Surrogate-model predictions

ML-estimated r2SCAN+rVV10 run on hexagonal Zr₅Si₃(101̄1) on full-Heusler Co₂FeAl(110) finished: ideal work of separation = 3.35 J/m²
ML-estimated r2SCAN+rVV10 run on hexagonal CaIn₂P₂(0001) on monoclinic arsenic telluride (100) finished: ideal work of separation = 0.97 J/m²
ML-estimated r2SCAN+rVV10 run on cubic iron(110) on wurtzite copper(I) iodide (101̄0) (remark: this method failed a lab check: work of separation) finished: ideal work of separation = 1.66 J/m²
ML-estimated r2SCAN+rVV10 run on Cmcm Zr3AlN(001) on P21/c MoO2(010) finished: ideal work of separation = 2.89 J/m²